Properties predicted by machine learning for known or invented materials.

## MnBr2 (C2/m)
ML-r²SCAN+U results
remark: without LO-TO splitting
highest zone-center phonon frequency: 210 cm-1

## FNbO₄Zr (Cc, #9)
ML-r²SCAN results
remark: without LO-TO splitting
highest zone-center phonon frequency: 903 cm-1

## Na₅NbP₄Sr (Cc, #9)
ML-r²SCAN results
remark: without LO-TO splitting
highest zone-center phonon frequency: 414 cm-1

## LaLiTe₂ (P4̄2₁m, #113)
ML-r²SCAN+rVV10 results
remark: without LO-TO splitting
highest zone-center phonon frequency: 261 cm-1

## Ga₂MgO₄ (Ama2, #40)
ML-r²SCAN results
remark: without LO-TO splitting
highest zone-center phonon frequency: 781 cm-1

## Ag₂HgSSe₃Sn (Cm, #8)
ML-r²SCAN+rVV10 results
remark: without LO-TO splitting
highest zone-center phonon frequency: 324 cm-1

## Ba₄P₄Sn (P4₂/nmc, #137)
ML-r²SCAN+rVV10 results
remark: without LO-TO splitting
highest zone-center phonon frequency: 318 cm-1

## CuFeInO₄ (P2₁/m, #11)
ML-r²SCAN+U results
remark: without LO-TO splitting
highest zone-center phonon frequency: 667 cm-1